| compound | symmetry | method | hole density of states mass [m_e] |
|---|---|---|---|
| ZnPF | Cc, No. 9 | ML-r2SCAN meta-GGA | 1.59 |
| Sb2Se2BrCl | P3m1, No. 156 | ML-r2SCAN+rVV10 | 1.64 |
| H16BrN18F | Cmc21, No. 36 | ML-r2SCAN+rVV10 | 13.0 |
| Rb3LiCr4Sn2S12 | C2/m, No. 12 | ML-r2SCAN meta-GGA | 6.0 |